Within ML-r²SCAN with HSE06 band edges, Sc-site Zr in yttrium scandium nitride YScN2 (space group Fd-3m) (remark: further charges may be stable) is found to have a transition level ε(0/+) measured from the VBM of 1.05 eV. Within ML-DFT-r2SCAN, the NbRh/Si (110) interface, with segregated Bi is found to have an interfacial energy per unit area (γ_int) of 0.04 J/m².